ordered Rb₁.₂Li₀.₈CaSnTe₄ in P-1 / ML-r²SCAN+rVV10 / E(VB) − E(VB−1): 0.007 eV
Ni₂GaAlS₅ in P3m1 / ML-r²SCAN+rVV10 / E(VB) − E(VB−1): 0.003 eV
ClTeBr₈ in P-1 / ML-r²SCAN+rVV10 / E(VB) − E(VB−1): 0.057 eV
Cs4Nb2Cu2Po2O13 in Cc / ML-DFT (r2SCAN) / E(VB) − E(VB−1): 0.006 eV
AgPO₂NH in R-3 / ML-DFT (r2SCAN) / E(VB) − E(VB−1): 0.000 eV
Te12H16FNO4 in P-1 / ML-r²SCAN+rVV10 / E(VB) − E(VB−1): 0.125 eV
TlInGa₂Se₄ in Pc / ML-r²SCAN+rVV10 / E(VB) − E(VB−1): 0.137 eV
Ra₂NBr in R-3m / ML-r²SCAN+rVV10 / E(VB) − E(VB−1): 0.282 eV
ordered CdTe₀.₂Se₀.₈ in R3m / ML-r²SCAN+rVV10 / E(VB) − E(VB−1): 0.000 eV
LiAgZrSe₃ in P2₁/m / ML-DFT (r2SCAN) / E(VB) − E(VB−1): 0.219 eV
Ag₂HgSiSe₃Te in Cm / ML-r²SCAN+rVV10 / E(VB) − E(VB−1): 0.174 eV
C11H14N2O2 in C2/c / ML-r²SCAN+rVV10 / E(VB) − E(VB−1): 0.002 eV
Mg₂Ta₂O₇ in C2/c / ML-DFT (r2SCAN) / E(VB) − E(VB−1): 0.010 eV
Ba2UTeS3O10 in Immm / ML-r²SCAN+rVV10 / E(VB) − E(VB−1): 0.018 eV
huntite-type GdAl₃(BO₃)₄ / ML-DFT (r2SCAN) / E(VB) − E(VB−1): 0.095 eV
NaAlMo₂O₈ in C2/c / ML-DFT (r2SCAN) / E(VB) − E(VB−1): 0.002 eV
Pr₄CoPdO₈ in Cmce / ML-DFT (r2SCAN) / E(VB) − E(VB−1): 0.023 eV
Rb₂TlRuCl₆ in R-3 / ML-r²SCAN+rVV10 / E(VB) − E(VB−1): 0.063 eV
SmLuS₃ in Cmcm / ML-DFT (r2SCAN) / E(VB) − E(VB−1): 0.380 eV
AgAlI₂Cl₂ in P1 / ML-r²SCAN+rVV10 / E(VB) − E(VB−1): 0.101 eV
C14H8N2O6Te in P-1 / ML-r²SCAN+rVV10 / E(VB) − E(VB−1): 0.253 eV
CsKZrBr₆ in P-31c / ML-r²SCAN+rVV10 / E(VB) − E(VB−1): 0.000 eV
K₃Nb₃O₆(BO₃)₂ in P31m / ML-DFT (r2SCAN) / E(VB) − E(VB−1): 0.004 eV
Rh₂S₂IF in Cm / ML-r²SCAN+rVV10 / E(VB) − E(VB−1): 0.406 eV